Mg2MnSbO6 (P1), 300 K by ML-r²SCAN+U -> median free path of the heat carriers 63 nm
Mo2PdAu (P4/mmm) by ML-r²SCAN -> imaginary part of the relative permittivity at 633 nm 26.3